Output of a DFT surrogate for materials that may not exist.

Cu1 Fe1 Mn1 Sc6 Ta6 (110) surface [Immm] by ML-r²SCAN => surface formation energy 1.75 J/m^2
glassy (SiO₂)₀.₇₂(TiO₂)₀.₂₈ by an ML model of a learned potential => density 2.49 g/cm³